ML estimates for known or invented materials (not first-principles results)

## Mg4Sn12Te12Se3S (I-42m, tetragonal)
ML-DFT-r2SCAN results
clamped-ion permittivity ε_∞ computed with the r2SCAN functional: 18

## Zn16TeSe8S7 (Imm2), interstitial S
an ML model of the study of a defect (r²SCAN+rVV10, against HSE06's band edges) results
remark: further charges may be stable
defect formation energy E_f (E_F at midgap, most favorable chemical potentials): 2.3 eV

## Sr3Ca3Y2Te4Br4 (I4/mmm)
ML-r²SCAN+rVV10 results
plasma frequency ω_p: 2.9 eV

## bilayer NbFeTe2
ML-r²SCAN+rVV10 results
remark: this method failed a lab check
reversible work of separation per unit interface area: 0.36 J/m^2

## Fe6Co3SnGe2Te6 (R3m, rhombohedral)
ML-DFT-r2SCAN results
compression modulus: 46 GPa

## 1L BiOCl/Co (0001) interface
ML-r²SCAN+rVV10 results
unrelaxed work of adhesion: 0.5 J/m^2

## WCu–a-Al2O3 interface
ML-DFT-r2SCAN results
remark: a learned potential made the glass; this method failed a lab check
effective metal work function: 4.0 eV

## IrP2 (iridium diphosphide) (Pnnm, orthorhombic), (010)-oriented surface, from the bulk band edges
ML-DFT-r2SCAN results
VBM depth below vacuum: 5.9 eV

## amorphous titanium aluminum silicon oxide (Al/(Ti+Al+Si) = 0.29, Si/(Ti+Al+Si) = 0.28)
ML-r²SCAN with HSE06's shift results
remark: a learned potential made the glass; this method failed a lab check
estimated Tauc bandgap E_g: 4.3 eV

## Eu4OF6 (P6_3mc, hexagonal)
ML-r²SCAN+rVV10 and HSE06 results
static dielectric constant: 9

## NaAuGa3 (I4mm, tetragonal), neutral Na vacancy defect, sodium-rich environment
ML-DFT-r2SCAN results
E_form: 1.6 eV

## Ca3P2 (tricalcium diphosphide) (P-3m1, trigonal)
ML-DFT-HSE06 results
estimated E_gap: 1.9 eV